Estimates for ideal, clean interfaces

compound & functional & remark & work of separation per unit area [J m⁻²] \\
\hline
Ag(111)/Ca(111) & ML-estimated r2SCAN+rVV10 & - & 1.87 \\
Hf5Te4(110)/Li3P(0001) & ML-estimated r2SCAN+rVV10 & this method failed a lab check: work of separation & 0.63 \\
SiS2(010)/Cu2ZnSnS4(100) & ML-estimated r2SCAN+rVV10 & - & 0.17 \\
YCuO2(11-22)/AlSb(100) & ML-estimated r2SCAN+rVV10 & - & 1.61 \\